Machine-learning estimates, not calculations

Task: estimate the ML-predicted r2SCAN result for the N_C–V_C complex in the +3 charge state in 3C-SiC.
Answer: migration barrier 4.76 eV